According to ML-r2SCAN+U, CoSb3(PO4)6 in R3, rhombohedral has an effective mass of a hole (m*h) of 17.1 m_0. According to ML-r2SCAN, amorphous Si39Sr35Y26 oxynitride with 32% N (remark: a learned potential made the glass) has a formation energy per atom (ΔEf) of -2.65 eV/atom.